Machine-learning estimates, not calculations

Compound & Space group & System & Theory & Binding energy (positive if they attract) (Li_Ga(0) + Zr_Ga(+1) → Li_Ga–Zr_Ga(+1)) [eV] \\
\hline
wurtzite GaN & P63mc & Li on Ga's site next to Zr on Ga's site & ML-HSE06 & 0.28 \\